We used a machine-learned model to estimate what the named method would give for every value below; these are not calculations or measurements. Some random noise has been added.

For an interstitial Al atom placed at the Cu-on-Si(111) interface (remark: an idealized interface), the interfacial segregation energy (energy at the preferred interface site, taking the semiconductor interior as zero) at the ML-predicted r2SCAN level of theory is -1.4 eV.
If you need the segregation energy (minimum dopant energy over interface sites minus its energy within the semiconductor) for the Re (hcp)/Si(001) interface with substitutional Ga on the Si site (remark: an idealized interface), ML-predicted r2SCAN gives -1.7 eV.
System: substitutional S on the Si site at the buried interface of YGe-covered Si(110) (remark: an idealized interface); functional: ML-predicted r2SCAN; segregation energy (dopant energy at the best interface site minus that inside the semiconductor): -2.83 eV.
With the ML-predicted r2SCAN functional, the segregation energy (final minus initial energy as the dopant leaves the semiconductor interior for the best interface site) for a substitutional Sn atom where Rh2Ge (Co2Si type) meets SiGe(001) (remark: an idealized interface) works out to -0.34 eV.
Going by ML-predicted r2SCAN, the segregation energy (best interface site versus semiconductor bulk, negative values favour pile-up) for the amorphous Sc0.9Al0.1O1.5/Si(001) interface with a substitutional B atom (remark: an idealized interface; a learned potential made the glass) should be -0.90 eV.
The ML-predicted r2SCAN prediction for the segregation energy (energy change on moving the dopant from inside the semiconductor to its most stable interface site) of an extra H atom between lattice sites in the interfacial region of amorphous Al2O3/Si3Ge(001) (remark: an idealized interface; a learned potential made the glass) is -1.3 eV.
Estimated interfacial dopant segregation energy for interstitial Zr located at the Si(001)/AuSn (relaxed from COD 1510301) boundary (remark: an idealized interface) (ML-predicted r2SCAN): -2.32 eV.
ML-predicted r2SCAN dopant segregation energy (best interface site relative to the semiconductor interior, negative if the interface is preferred) for Ni3Si on Ge(110) with Ga on a host lattice site at the interface (remark: an idealized interface): -0.2 eV.
According to ML-predicted r2SCAN, the segregation energy (dopant energy at the best interface site minus that inside the semiconductor) for the Al-on-Si substitution at the interface of Si(001) with an overlayer of W (bcc) (remark: an idealized interface) equals -1.26 eV.
This section concerns the S interstitial at the interface that Si(001) forms with amorphous In0.9P0.1O1.6 (remark: an idealized interface; a learned potential made the glass), whose segregation energy (dopant energy at the best interface site minus that inside the semiconductor) in ML-predicted r2SCAN is about -1.5 eV.
The entry for the Pd interstitial where Rh meets Ge(110) (remark: an idealized interface) records the ML-predicted r2SCAN segregation energy (dopant energy at the best interface site minus that inside the semiconductor) as -1.86 eV.
This section concerns the Au interstitial at the plane of contact between Tm and SiGe(001) (remark: an idealized interface), whose best-site segregation energy in ML-predicted r2SCAN is about -3.2 eV.
The value we adopt for the ML-predicted r2SCAN segregation energy (final minus initial energy as the dopant leaves the semiconductor interior for the best interface site) of Te substituting for Si at the interface of Si(001) with an overlayer of PdGa (relaxed from COD 8103055) (remark: an idealized interface) is about -1.6 eV.
Using ML-predicted r2SCAN, we find that the interface segregation energy (referenced to the dopant inside the semiconductor, negative if the best interface site attracts it) for the AuCu3/SiGe(001) interface with Ga substituting for Si (remark: an idealized interface) is about -0.39 eV.
Estimated minimum segregation energy (interface minus semiconductor interior, at the most favourable site) for interstitial vanadium at the boundary between Si(001) and a film of Hf (remark: an idealized interface) (ML-predicted r2SCAN): -2.0 eV.
Note that the ML-predicted r2SCAN interface segregation energy (lowest-energy interface site minus semiconductor bulk site) for the Ag_i defect at an interface site in the Au/Ge(111) stack (remark: an idealized interface) is about -1.2 eV.
Using ML-predicted r2SCAN, we find that the segregation energy (dopant energy at the best interface site minus that inside the semiconductor) for substitutional Be on the Si site at the interface of Si(111) with an overlayer of TiGe2 (remark: an idealized interface) is about -1.91 eV.
